formula, theory, remark, Young's modulus [GPa]
"a-Si–N (85 at.% Si and 15 at.% N, ρ = 2.385 g/cm³)", ML-r2SCAN+rVV10, a learned potential made the glass, 128